Predictions of a model fitted to DFT for real and hypothetical materials (not simulated directly):

Calculations on hexagonal C(0001) on a NbBO₄(100) substrate with ML-r²SCAN+rVV10 with HSE06 band edges (remark: this method failed a lab check) yield an n-type barrier height of 0.43 eV. With ML-r²SCAN+rVV10 with HSE06 band edges, we obtain for LaRh₂(110) on a SrCuAs(11-20) substrate, fit 3 (remark: this method failed a lab check) an n-type barrier height of 0.50 eV. With ML-r²SCAN+rVV10 with HSE06 band edges, we obtain for Gd₂BiO₂(103) on a CdO(100) substrate (remark: this method failed a lab check; 4f levels left out) an n-type barrier height of -0.99 eV. With ML-r²SCAN+rVV10 with HSE06 band edges, we obtain for CrSb(10-10) on a CuGaS₂(110) substrate (remark: this method failed a lab check) an n-type barrier height of 1.05 eV. Calculations on P6/mmm ZrB2(11-20) on F-43m BN(110) with ML-r²SCAN+rVV10 with HSE06 band edges (remark: this method failed a lab check) yield an n-type barrier height of 2.98 eV. Calculations on Immm V3B4(001) on Fm-3m PbF2(110) with ML-r²SCAN+rVV10 with HSE06 band edges (remark: this method failed a lab check) yield an n-type barrier height of 1.61 eV. With ML-r²SCAN+rVV10 with HSE06 band edges, we obtain for Ni₂Si(100) on an InGaO₃(0001) substrate (remark: this method failed a lab check) an n-type barrier height of -0.03 eV. With ML-r²SCAN+rVV10 with HSE06 band edges, we obtain for TaC(100) on a K₂PtCl₆(100) substrate, fit 4 (remark: this method failed a lab check) an n-type barrier height of 0.55 eV. Calculations on CrB₄(101) on a GeF₂(011) substrate with ML-r²SCAN+rVV10 with HSE06 band edges (remark: this method failed a lab check) yield an n-type barrier height of 2.82 eV. Calculations on TiSi₂(111) [Fddd] on a MgAl₂O₄(110) substrate with ML-r²SCAN+rVV10 with HSE06 band edges (remark: this method failed a lab check) yield an n-type barrier height of 3.06 eV. With ML-r²SCAN+rVV10 with HSE06 band edges, we obtain for Fm-3m NdSb(100) on Pnma ThSe2(100) (remark: this method failed a lab check; 4f levels left out) an n-type barrier height of -0.09 eV. Calculations on Ti(10-10) on a CuPN₂(101) substrate with ML-r²SCAN+rVV10 with HSE06 band edges (remark: this method failed a lab check) yield an n-type barrier height of 1.73 eV.